All values below are estimates from a machine-learned model of what the named method would give, not calculations or measurements. Some random noise has been added.

Density functional theory with ML-DFT-r2SCAN puts the dopant segregation energy (best interface site relative to the semiconductor interior, negative if the interface is preferred) for interstitial Cl at the junction of Cr (bcc) and Si(111) (remark: an idealized interface) at -2.75 eV.
Evaluating the best-site segregation energy (interface minus semiconductor interior) for an interface between PtPb4 and Ge(111) containing interstitial Pd (remark: an idealized interface) with ML-DFT-r2SCAN gives -1.4 eV.
The relaxed work of separation (cost per unit area of detaching the film, with the impurity on the more favourable face) obtained with ML-DFT-r2SCAN for Pd(001) on CdF2(111) (fluorite structure) with N at an areal density of 6.4 nm^-2 trapped beneath the film (remark: not checked against measurements) is about 0.33 J/m^2.
Property: Eb (positive means attraction) for neutral pair from neutral constituents; system: the Br–Cu complex (Br_Si–Cu_i) in zinc-blende Si0.5Ge0.5 (#216, an ordered alloy); ML-DFT-HSE06 value: about 1.6 eV.
